{"compound": "amorphous As0.6Al0.4O2.1 on 4H-SiC", "method": "ML-r2SCAN with hybrid band edges", "remark": "a learned potential made the glass; this method failed a lab check", "conduction band offset (As0.6Al0.4O2.1 minus 4H-SiC) [eV]": 0.72}
{"compound": "4H-SiC covered by a-N2O3", "method": "ML-r2SCAN with hybrid band edges", "remark": "a learned potential made the glass; this method failed a lab check", "conduction band offset (N2O3 minus 4H-SiC) [eV]": 2.06}
{"compound": "amorphous Sc0.8Sm0.2O0.91N0.39 on InAs", "method": "ML-r2SCAN with hybrid band edges", "remark": "a learned potential made the glass; this method failed a lab check; 4f levels left out", "conduction band offset (Sc0.8Sm0.2O0.91N0.39 minus InAs) [eV]": 2.67}
{"compound": "4H-SiC covered by a-B0.6Ba0.4O1.3", "method": "ML-r2SCAN with hybrid band edges", "remark": "a learned potential made the glass; this method failed a lab check", "conduction band offset (B0.6Ba0.4O1.3 minus 4H-SiC) [eV]": 0.99}